Q: What does ML-r²SCAN+rVV10 give for ZrSnBr6 (C2/m, monoclinic)?
A: The net magnetic moment μ is 0.000 Bohr magnetons per atom.

Task: estimate the ML-DFT-r2SCAN result for MgZrIn2IrPd (Cm, monoclinic).
Answer: elastic stiffness constant C11 173 GPa

Q: What does ML-DFT-r2SCAN give for YbZnCd (Pnma, orthorhombic)?
A: The universal elastic anisotropy (A_U) is 0.88.

Q: What does ML-DFT-r2SCAN give for Zr2Cr3Sb3 (Pm-3n)?
A: The phonon free energy at 100 K is 23.2 meV/atom.